Surrogate-model predictions

crystal, functional, remark, ideal work of separation [J/m2]
P63/mmc VP (10-10)/P6/mmm ThIr5 (0001) interface, ML-predicted r2SCAN+rVV10, -, 4.3
Fm-3m Al (111)/Pbam Y4C5 (010) interface, ML-predicted r2SCAN+rVV10, -, 2.2
R-3c NdAlO3 (11-20)/P63mc AlN (11-20) interface, ML-predicted r2SCAN+rVV10, -, 2.1
P42/nmc HfO2(001) on R-3c InF3(10-14), ML-predicted r2SCAN+rVV10, -, 1.8
Pnma PtSi (101)/Fm-3m Co (111) interface, ML-predicted r2SCAN+rVV10, -, 3.7
Cmmm CdUO4 (010)/P-3m1 CaMg2N2 (10-11) interface, ML-predicted r2SCAN+rVV10, -, 1
Cmcm YGe3 (010)/R-3m RbHoS2 (11-20) interface, ML-predicted r2SCAN+rVV10, this method failed a lab check: work of separation, 1.2
P63/mmc Zn(0001) on P42/n Nb3Si(100), ML-predicted r2SCAN+rVV10, -, 3.1
Fd-3m HfMo2 (111)/Fd-3m TiW (110) [bcc (110)] interface, ML-predicted r2SCAN+rVV10, -, 5.1
R-3m Pt3Te4 (0001)/P4/mcc TaTe4 (100) interface, ML-predicted r2SCAN+rVV10, -, 0.4
Fm-3m NaI (110)/Fmmm Cs2P3 (111) interface, ML-predicted r2SCAN+rVV10, -, 0.3
Cmcm YSi (111)/I4/mmm TiGa3 (101) interface, ML-predicted r2SCAN+rVV10, -, 2.3
Pm-3m TaIr3 (100)/Fm-3m Pt (111) interface, ML-predicted r2SCAN+rVV10, -, 5.9
C2/c Cu6Sn5 (110)/Im-3m Ta (100) interface, ML-predicted r2SCAN+rVV10, -, 3.6
R-3c Cr2O3 (0001)/Fd-3m C (100) interface, ML-predicted r2SCAN+rVV10, -, 3.4
P-6m2 InSe (0001)/P42/nmc ZrO2 (101) interface, ML-predicted r2SCAN+rVV10, -, 0.3
P63/mmc Hf (10-11)/I41/amd Sn (110) interface, ML-predicted r2SCAN+rVV10, -, 2.8
P6/mmm YCo5 (10-10)/P3121 GeO2 (10-10) interface, ML-predicted r2SCAN+rVV10, this method failed a lab check: work of separation, 3.4
I4/mmm TiAl3 (001)/P63/mmc V2GaC (0001) interface, ML-predicted r2SCAN+rVV10, -, 4.4
polar orthorhombic hafnia-type ZrO2 (210) with a La (111) overlayer, ML-predicted r2SCAN+rVV10, this method failed a lab check: a work of adhesion's change between two substrates, 1.8
P63/mmc Tm (0001)/Fm-3m TiC (100) interface, ML-predicted r2SCAN+rVV10, -, 3.1
Pm-3m LaPb3 (110)/P21/c As2Se3 (010) interface, ML-predicted r2SCAN+rVV10, this method failed a lab check: work of separation, 0.7
I4/mmm Y2BiO2 (001)/I41/amd HfSiO4 (101) interface, ML-predicted r2SCAN+rVV10, this method failed a lab check: work of separation, 1.6
Fm-3m VN (100)/P63/mmc Co (10-11) interface, ML-predicted r2SCAN+rVV10, -, 2.9
Fm-3m Co2MnGe (110)/P4/mbm V3B2 (201) interface, ML-predicted r2SCAN+rVV10, -, 5.2
P-6m2 WC (10-10)/F-43m AlP (110) interface, ML-predicted r2SCAN+rVV10, this method failed a lab check: work of separation, 2
Pnma Co2Si(001) on C2/m TaSb2(10-1), ML-predicted r2SCAN+rVV10, -, 2.6
Pm-3m TmTl(110) on Pnma Cr3C2(001), ML-predicted r2SCAN+rVV10, -, 3.2
P63/mmc Cd (0001)/Pm-3m YB6 (111) interface, ML-predicted r2SCAN+rVV10, -, 0.9
Zn(0001) on Ta-ended Ta2AlC(0001) (211 MAX structure), ML-predicted r2SCAN+rVV10, "this method has passed no lab check, and failed one on pairs that react", 3.5
I41/amd YSi2(103) on I4/mcm TiSb2(110), ML-predicted r2SCAN+rVV10, -, 1.6
Fm-3m Pt (111)/R-3m KLaTe2 (0001) interface, ML-predicted r2SCAN+rVV10, this method failed a lab check: work of separation, 0.5